# Learned estimates of DFT results for real and hypothetical materials (not calculations)

Compound  Space group  System  Method  Remark  Result
In0.5Ga0.5P/In0.1875Al0.75Ga0.0625P on GaAs0.9375Sb0.0625(001)  -  -  ML-HSE06 + SOC  this method failed a lab check  valence band offset E_v(In0.5Ga0.5P) − E_v(In0.1875Al0.75Ga0.0625P) 0.30 eV
CuMoF6  P-1  -  ML-r2SCAN+U  -  effective hole mass 5.0 m_0
CaSnO3/BiAl0.75Sc0.25O3 on CaTiO3(001)  -  -  an ML model of a dielectric-dependent hybrid + SOC  this method failed a lab check  valence band offset E_v(CaSnO3) − E_v(BiAl0.75Sc0.25O3) -1.71 eV
ErMg (111) (Pm-3m)/MnPS3 (001) (C2/m) stack  -  -  ML-r2SCAN+rVV10 with HSE06 band edges  this method failed a lab check; 4f levels left out  E_c − E_F at the interface 1.05 eV
EuNi2  I4/mmm  (4 1 1) surface plane  ML-DFT-r2SCAN  -  DFT-r2SCAN OH adsorption energy -1.72 eV
junction between In0.25Ga0.75As0.3125Sb0.6875 and Al0.0625Ga0.9375Sb grown on InAs(001)  -  -  ML-HSE06 + SOC  this method failed a lab check  valence band offset E_v(In0.25Ga0.75As0.3125Sb0.6875) − E_v(Al0.0625Ga0.9375Sb) -0.09 eV
Fe4Mo3O14  P4_2/mcm  -  ML-r2SCAN+U and HSE06  -  optical dielectric constant 5.65
AcH2 (111) (Fm-3m)/SnWO4 (100) (Pnna) stack  -  -  ML-r2SCAN+rVV10 with HSE06 band edges  this method failed a lab check  E_c − E_F at the interface 0.08 eV
RhTe2/ML PtSe2  -  -  ML-r2SCAN+rVV10 with HSE06 band edges  this method failed a lab check  E_c − E_F at the interface 0.83 eV
Co3Ni  R-3m  (0001) surface plane  ML-DFT-r2SCAN  -  γ_surf 2.25 J m-2
Na (110)–AlN (10−10) (wurtzite structure) interface  -  -  ML-r2SCAN+rVV10 with HSE06 band edges  -  E_c − E_F at the interface 2.50 eV
film of YSb (100) (Fm-3m) on SrY2O4 (001) (Pnma)  -  -  ML-r2SCAN+rVV10  this method failed a lab check  ideal work of separation 1.02 J m-2
Rb2Ni2FeS4  Fmmm  -  ML-DFT-r2SCAN  -  electron band mass 1.91 m_0
BiSbTe3  R3m  Ge_{Bi}  ML-r2SCAN+rVV10 with HSE06 band edges  further charges may be stable  acceptor ionization energy (-1/0) 0.00 eV
NdErB2N4  I-4m2  -  ML-DFT-r2SCAN  -  electron band mass 0.52 m_0
NaAgGe2Sb2O10  Pmc2_1  Na_{Sb}  ML-r2SCAN with HSE06 band edges  further charges may be stable  acceptor ionization energy (-1/0) 0.89 eV
CaAg2Si2  Pmma  -  ML-DFT-r2SCAN  -  electrical resistivity at 300 K 15.5 uOhm cm
Y3Si5/3C-SiC (100) interface  -  -  ML-DFT-r2SCAN  -  areal energy density of the interface 1.87 J m-2
KRa2TcO6  P2_1/c  -  ML-DFT-r2SCAN  -  electron band mass 1.30 m_0
Na7P23  P2_12_12_1  -  ML-r2SCAN and r2SCAN+rVV10  -  static relative permittivity 9.7
Cu2CoO4  Fd-3m  (3 1 0) surface plane  ML-r2SCAN+U+rVV10  -  workfunction 6.13 eV
AgAlTe2 (110) (I-42d) grown on Si (100) (Fd-3m), coincidence cell 2  -  -  ML-r2SCAN+rVV10 with HSE06 band edges  -  valence band offset E_v(AgAlTe2) − E_v(Si) -0.40 eV
YCd2  P6/mmm  -  ML-DFT-r2SCAN  -  E_f -0.38 eV atom⁻¹
ordered Sc1.75Al0.25B2N  C2  -  ML-DFT-r2SCAN  -  B_0 194 GPa